None of the values below was calculated or measured; each is a machine-learned estimate of what the named method would yield. Some random noise has been added.

According to estimated HSE06, the association energy (energy released on pairing, with all species neutral) for the Ag adatom paired with a single Ni adatom at nearest-neighbour distance in monolayer MoS2 equals 1.2 eV.
The estimated HSE06 data give the neutral-pair binding energy for the nearest-neighbour configuration of the Li interstitial and vanadium occupying one Ca site in fluorite CaF2 as 1.1 eV.
In estimated HSE06, the pair binding energy associated with θ-Al2O3 with a single S interstitial sitting right next to the Br_O substitutional defect (remark: all defects neutral) is 1.7 eV.
Checked the estimated HSE06 defect binding energy (pair and separate parts all uncharged, positive means bound) for an extra B atom between lattice sites as a nearest neighbour of the F_C substitutional defect in C (Fd-3m) and got 8.83 eV.
The entry for substitutional La on the Zn site paired with Bi on the O sublattice at nearest-neighbour distance in wurtzite ZnO (remark: all defects neutral) records the estimated HSE06 defect-defect binding energy as 0.3 eV.
Question: For substitutional Se on the N site adjacent to the Cl interstitial in cubic BN, what is the binding energy (neutral pair relative to its separate neutral parts, positive if bound) in estimated HSE06? Answer: 3.5 eV.
In estimated HSE06, the pair binding energy associated with a pair of adjacent defects in ZnS comprising one Hf atom in an interstitial position and F occupying one S site (remark: all defects neutral) is 2.0 eV.
Estimated HSE06 predicts the neutral complex binding energy for β-Si3N4 with Fe substituting for Si sitting right next to a vacancy on the Si sublattice to be 3.0 eV.
For As occupying one O site as a nearest neighbour of the Te-on-O substitution in anatase TiO2, we find the estimated HSE06 neutral-pair binding energy to be 1.59 eV.
The estimated HSE06 result for the defect-defect binding energy of Ti at a site normally held by Mo and an adsorbed W atom in adjacent positions in the monolayer MoSe2 lattice (remark: all defects neutral) is 1.76 eV.
The association energy (energy released on pairing, with all species neutral) obtained with estimated HSE06 for the Al_i defect immediately neighbouring interstitial F in hafnon, HfSiO4 is 6.6 eV.
For the pair binding energy (neutral charge states, negative if unbound) of substitutional Br on the O site and the Al-on-Si substitution side by side in SiO2, estimated HSE06 yields about 6.7 eV.
System: the Zr_i defect and the Zn_Ge substitutional defect side by side in rutile GeO2 (remark: all defects neutral); functional: estimated HSE06; pair binding energy: 7.2 eV.
The entry for W on the B sublattice in the first coordination shell of an extra vanadium atom between lattice sites in bulk hexagonal BN records the estimated HSE06 neutral complex binding energy as about 1.15 eV.
Note that the estimated HSE06 complex binding energy (sum of the two neutral formation energies minus that of the neutral pair) for Fe substituting for Al and one Cr atom in an interstitial position on neighbouring sites in AlN (P63mc) is 2.7 eV.
For a complex of substitutional Al on the Zn site and Bi on the Zn sublattice at nearest-neighbour separation in zinc-blende ZnSe, the complex binding energy (sum of the two neutral formation energies minus that of the neutral pair) at the estimated HSE06 level of theory is 0.68 eV.
We consider a pair of adjacent defects in hexagonal La2O3 comprising Bi substituting for O and S at a site normally held by O (remark: all defects neutral), for which the estimated HSE06 binding energy is -0.2 eV.
